Estimates, from a fitted model

Columns: ML-estimated average volume per atom [Å³]; ML-estimated Debye characteristic temperature [K]
VRb2CsF6 19.07 237
PbGa4Cd6Cl6 25.4 176
FeCs3C6N6 (Pbcn, no. 60) 21.3 197
CoLiAs (P4/nmm, no. 129) 14.25 319
Ca2SbAsH4F18 12.90 254
Y0.15Eu0.85I3S4 32.4 133
Ca13Ag 41.6 221
KAuBr4O12 16.05 205